Crystal & Space group & Theory & Result \\
\hline
MoTi$_2$Ta & No. 64 & ML-DFT-r2SCAN & interband imaginary permittivity ε″ at 5 eV 13.5 \\
Tl$_2$H$_4$BrClO$_6$ & No. 11 & ML-r2SCAN+rVV10 & m*$_{DOS}$ (electrons) 1.45 m0 \\